Predictions of a model fitted to DFT for known or invented materials.

yttrium silicon oxynitride glass (Y0.57Si0.43O1.447N0.179) | ML-r2SCAN (remark: a learned potential made the glass) | predicted band gap including tail states: 3.90 eV
Se0.38Te0.38Si0.24 glass | ML-HSE06 (remark: a learned potential made the glass) | predicted bandgap without tail states: 2.02 eV
Li2BiSbO6 [No. 13] | ML-r2SCAN | ion-clamped dielectric constant (r²SCAN): 4.29
ordered GaAs0.25P0.75 [No. 7] | ML-r2SCAN+rVV10 | directionally averaged lattice thermal conductivity κl at room temperature for a monoisotopic composition (Peierls–Boltzmann equation, r2SCAN): 51 W/mK
amorphous S31Si16Se31Te22 | ML-r2SCAN+D3 (remark: a learned potential made the glass) | predicted bandgap without tail states: 1.53 eV
Mg2HgSeS2 [No. 36], (110) surface, from the bulk band edges | ML-r2SCAN | ionisation energy: 6.45 eV
WRhP8 [No. 163], (10-10) surface | ML-r2SCAN | work function: 4.97 eV
ordered Mg0.75Zn0.25Te [No. 121] | ML-r2SCAN and r2SCAN+rVV10 | static dielectric constant ε0: 8.0
MnSnF6 [No. 148] | ML-r2SCAN+U (remark: without LO-TO splitting) | highest-frequency Γ mode without LO–TO splitting: 592 cm⁻¹
MnV2Ge3O11 [P2221] | ML-r2SCAN+U | bulk modulus B0: 143 GPa
HfB2(10-11) [P6/mmm]/Cs2PtCl6(100) [Fm-3m] junction | ML-r2SCAN+rVV10 (remark: this method failed a lab check) | interfacial work of separation: 0.26 J/m²
TaNbOx glass (Ta:Nb = 78:22) | ML-r2SCAN+rVV10 (remark: a learned potential made the glass) | volumetric mass density: 6.70 g/cc